Predictions of a model fitted to DFT for real and hypothetical materials (not first-principles results).

ML-hybrid DFT (HSE06) run on monoclinic CaSn2O5 (space group C2/c), (20-1) slab, from the bulk band edges finished: ionization potential = 7.55 eV
ML-DFT (r2SCAN) run on HfZrON glass (20.9 at.% Hf, 13.3 at.% Zr, 60.5 at.% O and 5.3 at.% N) (remark: a learned potential made the glass) finished: static dielectric constant = 22.2
ML-DFT (r2SCAN) run on orthorhombic Mn3InNi3Ir3 (space group C222_1) finished: α_V/3 at 300 K = 10.4 ppm/K
ML-r2SCAN+rVV10 run on tetragonal Cs2Cu2TiSe4 (space group P4_2/mcm) finished: CBM effective mass = 1.02 m₀
ML-DFT (r2SCAN) run on HfMnV2GaAs (space group Pm) finished: estimated E_g = 0.00 eV
ML-DFT (r2SCAN) run on monoclinic Al2S3 (space group Cc), (010) slab finished: ionization potential = 6.39 eV
ML-DFT (r2SCAN) run on Ta16NbAl4 (space group F-43m) finished: heat of formation = -0.11 eV per atom
ML-HSE06 + spin-orbit coupling run on ZnTe–InGaP (In content 18.75%) heterointerface on GaAs(110) (remark: this method failed a lab check) finished: E_c(In0.1875Ga0.8125P) - E_c(ZnTe) = -0.27 eV
ML-r2SCANh run on monoclinic Os2Si2TeSe (space group P2_1) finished: estimated E_g = 1.31 eV
ML-r2SCAN+rVV10 run on Fm-3m CdO(100) on P4/nmm LaOF(101) (remark: this method failed a lab check) finished: work of separation = 0.94 J/m²
ML-r2SCAN+U run on monoclinic Sb6TiO8(AsO4)2 (space group C2) finished: B_0 = 32.1 GPa
ML-r2SCAN+U and r2SCAN+U+rVV10 run on orthorhombic Ti2MnO6 (space group Pmmn) finished: electronic part of the relative permittivity (ε_el) = 7.09